{"compound": "Ta3Ir", "space_group": "Pm-3n", "system": "paired Ta-on-Ir and Ir-on-Ta antisites, charge: 0", "method": "ML-r2SCAN", "total energy change on exchanging the positions of two nearby atoms [eV]": 1.50}
{"compound": "ZnON2", "space_group": "R-3m", "system": "O and N on each other's sites, charge: 0", "method": "ML-r2SCAN", "total energy change on exchanging the positions of two nearby atoms [eV]": 2.56}
{"compound": "Hf4Mn2N", "space_group": "Fd-3m", "system": "paired Mn-on-Hf and Hf-on-Mn antisites, charge: 0", "method": "ML-r2SCAN", "total energy change on exchanging the positions of two nearby atoms [eV]": 1.38}
{"compound": "CrGaO5", "space_group": "P4/n", "system": "Ga and Cr on each other's sites, charge: 0", "method": "ML-r2SCAN+U+rVV10", "total energy change on exchanging the positions of two nearby atoms [eV]": 1.95}
{"compound": "Sc4Ge2N", "space_group": "I4/mmm", "system": "paired Sc-on-N and N-on-Sc antisites, charge: 0", "method": "ML-r2SCAN", "total energy change on exchanging the positions of two nearby atoms [eV]": 6.45}
{"compound": "Sc2Cr4Zn5", "space_group": "Ibam", "system": "Cr and Sc on each other's sites, charge: 0", "method": "ML-r2SCAN", "total energy change on exchanging the positions of two nearby atoms [eV]": 0.98}
{"compound": "Sr2CdCaO2Se2", "space_group": "P3m1", "system": "paired Cd-on-Ca and Ca-on-Cd antisites, charge: 0", "method": "ML-r2SCAN", "total energy change on exchanging the positions of two nearby atoms [eV]": 1.21}
{"compound": "CoNiO2", "space_group": "R-3m", "system": "paired Co-on-Ni and Ni-on-Co antisites, charge: 0", "method": "ML-r2SCAN+U", "total energy change on exchanging the positions of two nearby atoms [eV]": 0.49}
{"compound": "indium orthoarsenate", "space_group": "C2/m", "system": "paired As-on-In and In-on-As antisites, charge: 0", "method": "ML-r2SCAN", "total energy change on exchanging the positions of two nearby atoms [eV]": 2.74}
{"compound": "CaPtBi", "space_group": "Pnma", "system": "paired Pt-on-Ca and Ca-on-Pt antisites, charge: 0", "method": "ML-r2SCAN", "total energy change on exchanging the positions of two nearby atoms [eV]": 2.95}
{"compound": "manganese diantimonide", "space_group": "Pnma", "system": "paired Mn-on-Sb and Sb-on-Mn antisites, charge: 0", "method": "ML-r2SCAN", "total energy change on exchanging the positions of two nearby atoms [eV]": 2.14}
{"compound": "TiPdSi", "space_group": "Pnma", "system": "paired Pd-on-Ti and Ti-on-Pd antisites, charge: 0", "method": "ML-r2SCAN", "total energy change on exchanging the positions of two nearby atoms [eV]": 2.17}
{"compound": "K2Y2UTe6", "space_group": "C2/m", "system": "paired U-on-K and K-on-U antisites, charge: 0", "method": "ML-r2SCAN", "total energy change on exchanging the positions of two nearby atoms [eV]": 1.39}
{"compound": "gallium monophosphide", "space_group": "P6_3mc", "system": "paired P-on-Ga and Ga-on-P antisites, charge: 0", "method": "ML-r2SCAN", "total energy change on exchanging the positions of two nearby atoms [eV]": 3.16}
{"compound": "Lu3B5O12", "space_group": "Pmna", "system": "paired B-on-Lu and Lu-on-B antisites, charge: 0", "method": "ML-r2SCAN", "total energy change on exchanging the positions of two nearby atoms [eV]": 5.41}
{"compound": "HfGe", "space_group": "Pnma", "system": "paired Ge-on-Hf and Hf-on-Ge antisites, charge: 0", "method": "ML-r2SCAN", "total energy change on exchanging the positions of two nearby atoms [eV]": 4.94}